These notes report only estimates from a machine-learned model of what the named methods would give, not calculations or measurements. Some random noise has been added.

ML-DFT-r2SCAN | the Cu interstitial at the interface of HfRu on Si(001) (remark: an idealized interface) | dopant segregation energy (best interface site relative to the semiconductor interior, negative if the interface is preferred) | about -1.27 eV
Entry for a substitutional Ga atom where Cr meets SiGe(001) (remark: an idealized interface): ML-DFT-r2SCAN segregation energy (energy change on moving the dopant from inside the semiconductor to its most stable interface site) = -0.56 eV.
Note that the ML-DFT-r2SCAN segregation energy (final minus initial energy as the dopant leaves the semiconductor interior for the best interface site) for Pd2As on Si(001) with one Se atom in place of a host Si atom at the interface (remark: an idealized interface) is about -1.3 eV.
In the ML-DFT-r2SCAN description of the Fe interstitial sitting between the a-Ca0.8Ge0.2O1.2 film and the SiGe(001) surface (remark: an idealized interface; a learned potential made the glass), the segregation energy (energy change on moving the dopant from inside the semiconductor to its most stable interface site) is about 0.0 eV.
